Neural-network predictions (not simulated directly):

ML-r2SCAN run on CaLaMg2Pd in P4/mmm finished: bulk modulus K = 41.8 GPa
ML-r2SCAN run on Au2CMn2Y in P4/mmm finished: bulk modulus K = 123 GPa
ML-r2SCAN run on Ge6Mo3Nb in P21/m finished: bulk modulus K = 174 GPa
ML-r2SCAN run on InMnNiRh in I-4m2 finished: bulk modulus K = 159 GPa
ML-r2SCAN run on La10Mg5Ni3Sn3 in P2/m finished: bulk modulus K = 42.4 GPa
ML-PBEsol run on N8U3Zr5 in R-3m finished: bulk modulus K = 250 GPa
ML-r2SCAN+rVV10 run on Al2O13P2SnZn3 in P-1 finished: bulk modulus K = 131 GPa
ML-r2SCAN run on Hf4Ni4GaGe2Sb in I-42m finished: bulk modulus K = 146 GPa